Surrogate-model predictions

estimated r2SCAN+rVV10 predicts that Fm-3m Th(100) on Fm-3m SrSe(100) (remark: this method failed a lab check: work of separation) has an ideal work of separation of 0.74 J m-2.
estimated r2SCAN+rVV10 predicts that P3121 IrGe4(0001) on P-3m1 SrMg2N2(0001) (remark: this method failed a lab check: work of separation) has an ideal work of separation of 1.77 J m-2.
estimated r2SCAN+rVV10 predicts that Im3̄m Na(110) on an I4/mcm Zr₂Ni(110) substrate has an ideal work of separation of 1.22 J m-2.
estimated r2SCAN+rVV10 predicts that Amm2 BaTiO₃(010) on a Fd3̄m ZnAl₂O₄(110) substrate has an ideal work of separation of 2.77 J m-2.
estimated r2SCAN+rVV10 predicts that Pnma MoGe₂(001) on an I4₁/amd ThSiO₄(100) substrate (remark: this method failed a lab check: work of separation) has an ideal work of separation of 1.45 J m-2.
estimated r2SCAN+rVV10 gives P6₃mc BeO(112̄0) on a Fm3̄m BaF₂(110) substrate an ideal work of separation of 0.63 J m-2.
estimated r2SCAN+rVV10 predicts that Pnma SnSe(100) on an I4/mmm Pr₂O₂Te(101) substrate has an ideal work of separation of 0.59 J m-2.
estimated r2SCAN+rVV10 predicts that I4/mmm BaO₂(001) on an I4₁/a SrZnF₄(001) substrate has an ideal work of separation of 0.77 J m-2.
estimated r2SCAN+rVV10 predicts that P2₁/m Nb₂Se₃(101̄) on a P6̄m2 NbN(101̄0) substrate has an ideal work of separation of 0.44 J m-2.
estimated r2SCAN+rVV10 predicts that Im3̄m W(111) on an I4₁/a BaAu₂O₄(110) substrate (remark: this method failed a lab check: work of separation) has an ideal work of separation of 3.16 J m-2.
estimated r2SCAN+rVV10 predicts that Pm3̄m ZrIr₃(111) on a P6₃/mmc Zn(0001) substrate has an ideal work of separation of 3.09 J m-2.
estimated r2SCAN+rVV10 gives Pm3̄m NiAl(110) on a C2/m BaBiO₃(111) substrate (remark: this method failed a lab check: work of separation) an ideal work of separation of 2.91 J m-2.